Predictions of a model fitted to DFT for real and hypothetical materials

We ran ML-r2SCAN0 on Hg3ZrS2F6 (space group P-3m1) and found that its static permittivity is 10.9.
We ran ML-r2SCAN on triclinic KCu₇Ge₅SeS₈ (space group P1̄, triclinic) and found that its static permittivity is 16.8.